These calculated values have been blurred a little, so none is exact

Compound & Symmetry & Case & Theory & Remark & Result \\
\hline
α-Al2O3 & - & first-neighbour pair formed by a vacant O site and substitutional Ga on the Al site & approximate HSE06 & - & +2/0 charge-state transition energy above the VBM 2.99 eV \\
wurtzite ZnO & P63mc & In on Zn's site next to a vacancy of Zn & approximate HSE06 & - & ε(+1/0) above the valence band maximum 0.23 eV \\
4H-silicon carbide & - & defect pair of a Cl-on-C substitution and a vanadium-on-Si substitution & approximate HSE06 hybrid DFT & - & transition level above valence band (+2/+1) 2.31 eV \\
zinc-blende InP & F-43m & Si_In-V_In pair & approximate HSE06 & Si_In–v_In can rearrange into a lower defect & energy of the -1/-2 transition above the valence band top 0.54 eV \\
diamond cubic Si & Fd-3m & Bi on Si's site next to interstitial F & approximate HSE06 & - & thermodynamic +2/0 level above the valence band 0.23 eV \\
monoclinic HfO2 & P21/c & Ti-on-Hf substitution directly beside one Si atom in place of a host Hf atom & approximate HSE06 & - & position of the +1/0 level above the VBM 0.54 eV \\
α-quartz SiO2 & - & complex of the C_Si substitutional defect and B occupying one Si site at nearest-neighbour separation & approximate HSE06 & - & transition level for 0/-1 relative to the VBM 3.1 eV \\
monoclinic ZrO2 & - & nearest-neighbor pair of substitutional N on the O sublattice and Ge at a Zr site & approximate HSE06 & - & ε(-1/-3) referenced to the valence band edge 4.66 eV \\